{"compound": "B1 In3 N4 (010) surface", "space_group": "Pmn2_1", "method": "ML-RPBE", "ΔE_H (RPBE) [eV]": -1.0}
{"compound": "Eu1 Ni2 Sb2 (301) surface", "space_group": "I4/mmm", "method": "ML-RPBE", "ΔE_H (RPBE) [eV]": 0.1}
{"compound": "Al8 Hf3 Y1 (11-20) surface", "space_group": "R3m", "method": "an ML model of the study of adsorption in HSE06+D4 (starting from r2SCAN's structures)", "HSE06-D4 adsorption energy of CO [eV]": -2.5}
{"compound": "Ag3 In6 La3 Rh2 (001) surface", "space_group": "P2/m", "method": "ML-RPBE", "ΔE_H (RPBE) [eV]": -0.2}
{"compound": "Hg3 Mo1 O6 (111) surface", "space_group": "P-1", "method": "an ML model of the study of adsorption in HSE06 (starting from r2SCAN+rVV10's structures)", "HSE06 adsorption energy of CO [eV]": -0.3}
{"compound": "Pd5Te4", "space_group": "I4/m", "system": "(110) surface", "method": "ML-DFT (r2SCAN)", "nitrogen adsorption energy calculated with the r²SCAN functional [eV]": 2.1}
{"compound": "Ca3 O8 V2 (0001) surface", "space_group": "R-3m", "method": "ML-DFT (r2SCAN)", "fluorine adsorption energy calculated with the r²SCAN functional [eV]": 1.1}
{"compound": "Si2 W1 (102) surface", "space_group": "Pnma", "method": "ML-RPBE", "ΔE_N (RPBE) [eV]": -0.7}
{"compound": "P3 Pd6 Sr2 (10-10) surface", "space_group": "P-62m", "method": "ML-RPBE", "ΔE_H (RPBE) [eV]": -0.3}
{"compound": "Al17 Co21 Ru1 Te2 (001) surface", "space_group": "I4mm", "method": "ML-RPBE", "ΔE_H (RPBE) [eV]": 0.0}
{"compound": "As1 Bi1 Se3 (12-32) surface", "space_group": "R3m", "method": "ML-RPBE", "ΔE_C (RPBE) [eV]": 4.4}
{"compound": "Mn3 Sb1 (100) surface", "space_group": "Pm-3n", "method": "an ML model of the study of adsorption in HSE06+D4 (starting from r2SCAN's structures)", "energy change on hydrogen adsorption using the HSE06 hybrid functional with Grimme's D4 dispersion [eV]": -0.6}
{"compound": "Ni1 Te1 (0001) surface", "space_group": "R-3m", "method": "ML-RPBE", "OH adsorption energy (RPBE) [eV]": 1.3}
{"compound": "Co4Ga", "space_group": "P2/m", "system": "(11-2) surface", "method": "an ML model of the study of adsorption in HSE06 (starting from r2SCAN's structures)", "HSE06 adsorption energy of OH [eV]": -0.2}
{"compound": "Au2 Pd3 Sr1 (10-13) surface", "space_group": "P6/mmm", "method": "ML-DFT (r2SCAN)", "chlorine adsorption energy calculated with the r²SCAN functional [eV]": -1.9}
{"compound": "B2 Co1 Nb2 (211) surface", "space_group": "Immm", "method": "ML-RPBE", "ΔE_H (RPBE) [eV]": -0.8}